# Approximate values from a learned model for real and hypothetical materials (not first-principles results)

## CsNa5ZnCuO5 (Cm)
ML-r2SCAN+U shifted to the HSE06 gap results
ideal solar cell efficiency for a 0.5 μm thick absorber with direct absorption only: 3.4 %

## Sc₈As₄PSe₃ (R-3m, No. 166)
ML-DFT (r2SCAN) results
optical absorption per unit volume of a small spherical particle in water between 700 and 1350 nm: 11.5 μm²/μm³

## Ni₂AgBIr₂ (P-42m, No. 111)
ML-DFT (r2SCAN) results
color coordinate L*: 82.0

## YAgSSe (P2₁, No. 4)
ML-r2SCAN+rVV10 and r2SCAN results
hole-polaron mass m_pol: 0.67 m0

## Li₂HgNbTe₃Se (Cm, No. 8)
ML-r2SCAN and r2SCAN+rVV10 results
n: 2.88

## MgNi₄Al₃ (R-3m, No. 166)
ML-DFT (r2SCAN) results
interband ε2 at 5 eV: 7.93

## BaInAlSe₄ (P4/nbm, No. 125)
ML-r2SCAN+rVV10 results
widest phononic band gap: 82 1/cm

## NaBa2AcS4 (P2/m)
ML-r2SCAN+rVV10 shifted to the HSE06 gap results
predicted excess of the optical onset over the energy gap: 0.577 eV